Approximate values from a learned model for known or invented materials (not simulated directly)

formula & method & remark & density [g/cm³] \\
\hline
amorphous Hf39Zr39Si22 oxynitride with 59% N & ML-r2SCAN+rVV10 & a learned potential made the glass & 6.93 \\
amorphous N85Zn15 oxynitride with 43% N & ML-r2SCAN+rVV10 & a learned potential made the glass & 3.43 \\
a-Zr–Nb–La–O (13.9 at.% Zr, 10.3 at.% Nb, 8.9 at.% La and 66.9 at.% O) & ML-r2SCAN+rVV10 & a learned potential made the glass & 5.49 \\
amorphous Co40B44Nb7Fe9 & ML-DFT-r2SCAN & a learned potential made the glass & 7.48 \\
a-GeSbSe (atomic ratio Ge:Sb:Se = 17:12:71) & ML-r2SCAN+rVV10 & a learned potential made the glass & 4.49 \\
a-Zn–Ge–Al–O (27.2 at.% Zn, 11.2 at.% Ge, 4.8 at.% Al and 56.8 at.% O) & ML-r2SCAN+rVV10 & a learned potential made the glass & 4.92 \\
amorphous Ta61Zn23Si16 oxide & ML-r2SCAN+rVV10 & a learned potential made the glass & 6.55 \\
amorphous Ge26As27Te29S18 & ML-r2SCAN+rVV10 & a learned potential made the glass & 4.66 \\
a-SiTeSe (atomic ratio Si:Te:Se = 32:2:66) & ML-r2SCAN+rVV10 & a learned potential made the glass & 3.30 \\
amorphous Ge26As17Sn21Te36 & ML-r2SCAN+rVV10 & a learned potential made the glass & 5.67 \\
TiNiZr metallic glass (atomic ratio Ti:Ni:Zr = 65:19:16) & ML-DFT-r2SCAN & a learned potential made the glass & 5.65 \\
a-Zr–Si–K–O (29.7 at.% Zr, 2.7 at.% Si, 1.7 at.% K and 65.8 at.% O) & ML-r2SCAN+rVV10 & a learned potential made the glass & 5.15 \\
CoWZrNb metallic glass (atomic ratio Co:W:Zr:Nb = 45:25:19:11) & ML-DFT-r2SCAN & a learned potential made the glass & 11.11 \\
a-Zn–Ga–Al–Sn–O (12.3 at.% Zn, 12.3 at.% Ga, 9.4 at.% Al, 7 at.% Sn and 58.9 at.% O) & ML-r2SCAN+rVV10 & a learned potential made the glass & 5.15 \\
a-AsSeS (atomic ratio As:Se:S = 55:21:24) & ML-r2SCAN+rVV10 & a learned potential made the glass & 3.96 \\
a-Zr–Si–Mg–Al–O (22.6 at.% Zr, 6.9 at.% Si, 3.1 at.% Mg, 2.1 at.% Al and 65.3 at.% O) & ML-r2SCAN+rVV10 & a learned potential made the glass & 4.59 \\
a-Ta–La–O (22.1 at.% Ta, 9 at.% La and 68.8 at.% O) & ML-r2SCAN+rVV10 & a learned potential made the glass & 7.41 \\
MoTaFe metallic glass (atomic ratio Mo:Ta:Fe = 59:24:17) & ML-DFT-r2SCAN & a learned potential made the glass & 11.56 \\
amorphous Sn60Al23Ga17 oxide & ML-r2SCAN+rVV10 & a learned potential made the glass & 5.83 \\
a-Si–Y–B–O (25.2 at.% Si, 6.6 at.% Y, 3.1 at.% B and 65 at.% O) & ML-r2SCAN+rVV10 & a learned potential made the glass & 2.81 \\
amorphous Si51Al49 oxynitride with 63% N & ML-r2SCAN+rVV10 & a learned potential made the glass & 3.01 \\
amorphous Ni54B20Ca19Ti7 & ML-DFT-r2SCAN & a learned potential made the glass & 5.46 \\
amorphous Mo61Zr18Ta13Si8 oxide & ML-r2SCAN+rVV10 & a learned potential made the glass & 4.95 \\
a-Si–B–Sc–O (18.8 at.% Si, 14.9 at.% B, 2.5 at.% Sc and 63.8 at.% O) & ML-r2SCAN+rVV10 & a learned potential made the glass & 2.16 \\
a-AgSbTeSe (atomic ratio Ag:Sb:Te:Se = 7:16:18:59) & ML-r2SCAN+rVV10 & a learned potential made the glass & 5.39 \\
amorphous Ti72Si28 oxynitride with 59% N & ML-r2SCAN+rVV10 & a learned potential made the glass & 3.81 \\
a-BaGeSb (atomic ratio Ba:Ge:Sb = 49:44:7) & ML-r2SCAN+rVV10 & a learned potential made the glass & 5.08 \\
amorphous Si13S87 & ML-r2SCAN+rVV10 & a learned potential made the glass & 2.05 \\
amorphous Fe77B15Si8 & ML-DFT-r2SCAN & a learned potential made the glass & 7.15 \\
amorphous Ta85Ti10Si5 oxide & ML-r2SCAN+rVV10 & a learned potential made the glass & 6.95 \\
a-InSiSbSe (atomic ratio In:Si:Sb:Se = 17:10:22:51) & ML-r2SCAN+rVV10 & a learned potential made the glass & 5.05 \\
amorphous Sb36S64 & ML-r2SCAN+rVV10 & a learned potential made the glass & 3.91 \\